Estimates, from a fitted model

ML-estimated bandgap [electron-volts]:
Fe3Sr4ClO8 | 2.07
H2ZrTeO6 (Pnn2, no. 34) | 3.93
LuSI | 3.67
TiCuSe3 (R-3, no. 148) | 0.33
Lu0.58Ho0.42VO4 | 3.66
LaOSe | 1.74
Hg3Bi2(SBr4)2 | 2.76
CaAl2Ni3S7 | 1.19
RbTb2Ag3Se5 | 1.71
DyCa3P3 | 1.31
KLa3O5 | 5.04
BaCa2Sb2 | 1.74
CuGa0.97In0.03Se2 | 1.64
LaMg3P3 | 1.12
Zn0.92Mn0.08Se (P63mc) | 2.82
Ga1.19Sb0.81Se0.3 | 0.75
InP0.49Sb0.51 | 0.57
BaSiAg2Se4 | 1.79
Bi1.7Y0.3O3 | 2.89
Ge0.9Cd0.1S | 1.68
Sc(InS2)3 | 1.56
FeLa2Te2BrCl4 | 1.65
Sr0.4Ba0.6HgO2 (R-3m) | 3.34
NiSbO3 | 2.40